* GaRuO4 [P21/c], (101) surface, from the bulk band edges: ML-r2SCAN+rVV10 ionisation energy 7.12 eV
* crystalline Hf3YN4/a-HfO2: ML-r²SCAN (remark: a learned potential made the glass) work of separation with slabs frozen at the interface geometry 2.62 J m⁻²
* amorphous Sb13Te75Se12: ML-r2SCAN+rVV10 (remark: a learned potential made the glass) density 5.70 g/cm^3
* Rh (111)/WO3 (001) stack: ML-r2SCAN+rVV10 with HSE06 band edges barrier height ΦBn 0.29 eV
* Co3Sr3N5 [P-1]: ML-r²SCAN K0 96 GPa
* Y2SrSi3O10 [P-1], Be on the Si site, Δμ at the growth limit of lowest defect ΔHf: ML-r2SCAN with HSE06 band edges (remark: further charges may be stable) defect formation energy E^f for a mid-gap Fermi level 0.88 eV
* SbTaO4 [I4_1md], interchange of one Sb atom and one Ta atom, charge: 0: ML-r²SCAN total energy change on exchanging the positions of two nearby atoms 1.02 eV
* Bi2Se3 monolayer supported on PdBi2: ML-r2SCAN+rVV10 with HSE06 band edges (remark: this method failed a lab check) barrier height ΦBn -0.83 eV
* HfS2 (0001) (P-3m1) deposited on HfO2 (110) (Fm-3m), coincidence cell 2: ML-r2SCAN+rVV10 (remark: this method failed a lab check) work of interfacial separation 0.49 J m⁻²
* crystalline Rh3Cd/a-ZrO2: ML-r²SCAN (remark: a learned potential made the glass; this method failed a lab check) effective work function 4.65 eV
* monolayer Sb2Te3 on Cd(0001): ML-r2SCAN+rVV10 unrelaxed interfacial cleavage energy 0.49 J m⁻²
* bilayer Ni2SbSe2: ML-r2SCAN+rVV10 (remark: this method failed a lab check) interlayer separation energy 0.492 J m⁻²